Note: every value here is a machine-learned estimate of the named method's result; none was calculated or measured. Some random noise has been added.

Turning to the Mo_Si–Ta_i center in diamond cubic silicon, the surrogate HSE06 hybrid DFT E_b (neutral pair from neutral constituents, positive = bound) amounts to about 2.5 eV.
The relaxed separation work (lower of the values for leaving the impurity on the film or on the substrate) for Hf-terminated aluminium diboride-structured hafnium diboride (0001) coated with silver(111), with a sheet density of 3.4e14 nitrogen atoms per cm² at the boundary (remark: this method has passed no lab check, and failed one on pairs that react), according to surrogate r2SCAN+rVV10, is about 2.4 J/m^2.
Using surrogate r2SCAN+rVV10, we find that the work of separation for an interface holding aluminum at a dose of 8.6e14 cm^-2 between ruthenium(0001) and tugarinovite-structured molybdenum dioxide (-101) (remark: this method has passed no lab check, and failed one on pairs that react) is 2.8 J/m^2.
The value we adopt for the surrogate r2SCAN+rVV10 work of separation of an overlayer of Al3Sc(111) on rhombohedral trifluoride-structured aluminum fluoride (01-12) with 9.0 atoms of carbon per square nanometre at the buried interface (remark: this method failed a lab check: a work of adhesion's change between two substrates) is 0.97 J/m^2.
In the surrogate r2SCAN meta-GGA description of bismuth on the Ge sublattice where titanium monosilicide (FeB type) meets germanium(111) (remark: an idealized interface), the segregation energy (dopant energy at the best interface site minus that inside the semiconductor) is -1.30 eV.
Within surrogate r2SCAN+rVV10, the relaxed film-substrate work of separation for rhodium(001) deposited over manganese impurities at 4.4e14 cm⁻² on orthorhombic perovskite-structured lanthanum scandate (100) (remark: this method failed a lab check: a work of adhesion's change between two substrates) comes to 2.11 J/m^2.
